The following values are all machine-learning estimates of the named functional's results, rather than calculations or measurements. Some random noise has been added.

Question: For Ge on Ce's site next to Sb on Ce's site in ceria (CeO2) (Fm-3m), what is the binding energy E$_b$ for neutral defects (isolated defects minus complex) in surrogate HSE06? Answer: about 1.0 eV.
Surrogate HSE06 | a Ti_{i}-Mn_{i} pair in zinc(II) selenide | binding energy for neutral defects (energy cost of separating the pair) | 2.6 eV
In the case of a pair made of the Co interstitial and the vanadium interstitial in aluminum nitride, the binding energy (positive if they attract) (between neutral defects) from surrogate HSE06 is 1.6 eV.
Evaluating the binding energy (neutral defects, energy released on pairing) for a vacancy of Zn next to Ta on Zn's site in wurtzite ZnO (P63mc) with surrogate HSE06 gives 4.03 eV.
Using surrogate HSE06, we find that the binding energy (positive if they attract) (between neutral defects) for a Ni interstitial complexed with Zn replacing Ge in zinc-blende SiGe (ordered alloy) is 1.63 eV.
Note that the surrogate HSE06 E$_{bind}$ for neutral defects (positive if bound) for Na at an interstitial site complexed with Cr at an interstitial site in zincblende SiGe (F$\bar{4}$3m, ordered alloy) is 0.3 eV.
The predicted film-substrate work of separation (including relaxation, with the impurity remaining on the surface where it is more stable) for ruthenium(0001) in contact with indium oxide (0001) (corundum structure) across an interface containing Al at 3/4 monolayer coverage (remark: this method failed a lab check: a work of adhesion's change between two substrates), using surrogate r²SCAN+rVV10, is about 3.3 J m⁻².
Note on a film of thallium(0001) on magnesium fluoride (101) (rutile type) with 9.8 atoms of F per square nanometre at the interface (remark: this method failed a lab check: a work of adhesion's change between two substrates): interfacial work of separation with surrogate r²SCAN+rVV10 is 0.7 J m⁻².
In the surrogate r2SCAN description of Zn occupying one Si site at the plane of contact between Hf2Au and silicon(110) (remark: an idealized interface), the interface segregation energy is about -1.66 eV.
Within surrogate r²SCAN+rVV10, the relaxed film-substrate work of separation for cadmium(0001) on silicon carbide (110) (zinc blende structure) with 13.1 atoms of S per square nanometre between them (remark: this method failed its lab check) comes to 1.3 J m⁻².
The surrogate r2SCAN segregation energy per atom (most stable interface position minus a position inside the semiconductor) for Au at an interstitial site at the junction of barium monosilicide (relaxed from COD 2311051) and germanium(111) (remark: an idealized interface) is -2.8 eV.
